Learned estimates of DFT results for materials that may not exist (not simulated directly).

crystal & symmetry & theory & ε_2^inter(1.25 eV) \\
\hline
AgCuLa2 & No. 31 & ML-DFT-r2SCAN & 35.1 \\
Ni7Pd3Sn6Y & No. 157 & ML-DFT-r2SCAN & 24.5 \\
Co2PtZnZr4 & No. 166 & ML-DFT-r2SCAN & 28.1 \\
As2HgSn & No. 122 & ML-DFT-r2SCAN & 9.9 \\
Ca4In5Sn5Rh6 & C2/m & ML-DFT-r2SCAN & 24.5 \\
Ag15FeMg6Zr2 & No. 139 & ML-DFT-r2SCAN & 30.6 \\
SnZr3 & No. 123 & ML-DFT-r2SCAN & 30.1 \\
Co4Hf3Mg & No. 166 & ML-DFT-r2SCAN & 12.9 \\
N2Ta3 & No. 167 & ML-DFT-r2SCAN & 22.5 \\
Ba3MgMn2Sr2Ti & No. 225 & ML-DFT-r2SCAN & 21.2 \\
Sm9Y3Sn12Pt8F4 & P-6m2 & ML-DFT-r2SCAN & 17.2 \\
Al2Li5Sn4 & R-3m & ML-DFT-r2SCAN & 22.2 \\
B4Ca2Pt3Ru2 & No. 69 & ML-DFT-r2SCAN & 27.5 \\
Ba2PdPtSn6 & No. 166 & ML-DFT-r2SCAN & 34.6 \\
Ho7Ag2Zn2 & Imm2 & ML-DFT-r2SCAN & 28.1 \\
Au2PdZn3 & No. 71 & ML-DFT-r2SCAN & 13.4 \\
Ca3Ni2Sn7 & No. 166 & ML-DFT-r2SCAN & 28.2 \\
Al7Ca2 & No. 71 & ML-DFT-r2SCAN & 33.4 \\
TePo & P63/mmc & ML-r2SCAN+rVV10 & 10.3 \\
Au2PtSn3TiY2 & No. 38 & ML-DFT-r2SCAN & 29.4 \\
Zr4ZnHf2 & Cmcm & ML-DFT-r2SCAN & 36.6 \\
Li8Cd & I4/mmm & ML-DFT-r2SCAN & 6.6 \\
HfRh2Ag & P4/mmm & ML-DFT-r2SCAN & 16.9 \\
Cu2Ga4Sn3 & No. 164 & ML-DFT-r2SCAN & 50.9 \\
Al2Pd4Pt5 & No. 10 & ML-DFT-r2SCAN & 34.0 \\
CeIrSe3 & No. 11 & ML-r2SCAN+rVV10 & 8.8 \\
PrCoSi & R3m & ML-DFT-r2SCAN & 27.8 \\
Ca5InMg4Si5 & No. 187 & ML-DFT-r2SCAN & 8.3 \\
HfFe3Cu4Si2Pd & C2 & ML-DFT-r2SCAN & 34.6 \\
Al4Cu2IrPt & No. 166 & ML-DFT-r2SCAN & 18.0 \\
LaPdSi4 & No. 63 & ML-DFT-r2SCAN & 32.7 \\
Al2Ga3Ge12O6Ta & No. 115 & ML-DFT-r2SCAN & 5.06 \\